ThSi2O6 in I213, at 300 K / ML-r²SCAN / lattice thermal diffusivity: 1.41 mm²/s
B$_2$TeS$_2$ in Cm, calculated at 300 K / ML-r2SCAN+rVV10 / lattice thermal diffusivity: 10.7 mm²/s
Ba$_2$TiSiP$_4$ in Fddd, calculated at 300 K / ML-r2SCAN+rVV10 / lattice thermal diffusivity: 1.49 mm²/s
MgSeO$_3$ in Pnma, calculated at 300 K / ML-r²SCAN / lattice thermal diffusivity: 2.42 mm²/s
Ba$_3$HfAs$_2$O$_9$ in C2, calculated at 300 K / ML-r2SCAN+U / lattice thermal diffusivity: 0.93 mm²/s
Cu$_3$LaScO$_6$ in R-3c, calculated at 300 K / ML-r2SCAN+U / lattice thermal diffusivity: 1.33 mm²/s
BaGe$_2$B$_2$O$_8$ in Pnma, calculated at 300 K / ML-r²SCAN / lattice thermal diffusivity: 1.42 mm²/s
K$_2$SrTiO$_4$ in P3$_1$21, calculated at 300 K / ML-r²SCAN / lattice thermal diffusivity: 0.69 mm²/s
KCu$_3$F$_7$ in C2/c, calculated at 300 K / ML-r²SCAN / lattice thermal diffusivity: 0.49 mm²/s
Cd3MgPtO6 in R-3c, at 300 K / ML-r²SCAN / lattice thermal diffusivity: 2.04 mm²/s
CaNdNiTaO$_6$ in P2$_1$, calculated at 300 K / ML-r2SCAN+U / lattice thermal diffusivity: 1.55 mm²/s
Fr$_3$V$_2$Cl$_9$ in P6$_3$/mmc, calculated at 300 K / ML-r2SCAN+U+rVV10 / lattice thermal diffusivity: 0.46 mm²/s
SrAs2O6 in P-31m, at 300 K / ML-r²SCAN / lattice thermal diffusivity: 5.8 mm²/s
SrYFeTiO6 in Pc, at 300 K / ML-r2SCAN+U / lattice thermal diffusivity: 1.25 mm²/s
LiI·H2O in Pmma, at 300 K / ML-r2SCAN+rVV10 / lattice thermal diffusivity: 0.87 mm²/s
CaC$_2$O$_2$N$_2$ in R3c, calculated at 300 K / ML-r²SCAN / lattice thermal diffusivity: 0.45 mm²/s
MoCrBiO$_6$ in P4$_2$nm, calculated at 300 K / ML-r2SCAN+U / lattice thermal diffusivity: 1.33 mm²/s
InVO(AsO4) in P-1, at 300 K / ML-r2SCAN+U / lattice thermal diffusivity: 2.40 mm²/s
Li2PtF6 in P321, at 300 K / ML-r²SCAN / lattice thermal diffusivity: 0.64 mm²/s
CuCaF5 in C2/c, at 300 K / ML-r2SCAN+U / lattice thermal diffusivity: 0.87 mm²/s
Cs$_2$IBr in R-3m, calculated at 300 K / ML-r2SCAN+rVV10 / lattice thermal diffusivity: 0.87 mm²/s
TeSnS3 in C2/m, at 300 K / ML-r2SCAN+rVV10 / lattice thermal diffusivity: 0.81 mm²/s
K$_2$ZrSi$_2$O$_7$ in P-1, calculated at 300 K / ML-r²SCAN / lattice thermal diffusivity: 1.07 mm²/s
BaSc$_2$S$_4$ in C2/c, calculated at 300 K / ML-r²SCAN / lattice thermal diffusivity: 1.67 mm²/s